Machine-learning estimates, not calculations

surrogate r2SCAN+rVV10 run on Fm-3m DyH2(111) on Pmmn Ag3Sn(021) finished: work of separation = 1.56 J/m²
surrogate r2SCAN+rVV10 run on Ag2F(01-11) [P-3m1] with a TiAl(001) [P4/mmm] overlayer finished: work of separation = 3.74 J/m²
surrogate r2SCAN+rVV10 run on PdCu3(111) [Pm-3m] with a Ti3InN(111) [Pm-3m] overlayer finished: work of separation = 3.61 J/m²
surrogate r2SCAN+rVV10 run on MoTe2(0001) [P63/mmc] with a SrSi6N8(010) [Imm2] overlayer finished: work of separation = 0.35 J/m²
surrogate r2SCAN+rVV10 run on Cc Cu2SiS3(010) on Cmc21 Ge2ON2(110) finished: work of separation = 1.3 J/m²
surrogate r2SCAN+rVV10 run on HfO2(010) [Pbca] with an Al(110) [Fm-3m] overlayer (remark: this method failed a lab check: work of separation) finished: work of separation = 1.61 J/m²
surrogate r2SCAN+rVV10 run on Mo2C(101) [Pbcn] with a Hf3Ge2(100) [P4/mbm] overlayer finished: work of separation = 4.74 J/m²
surrogate r2SCAN+rVV10 run on interface between Cu(001) and Ta-terminated ε-TaN-structured TaN(0001) (remark: this method has passed no lab check, and failed one on pairs that react) finished: work of separation = 4.69 J/m²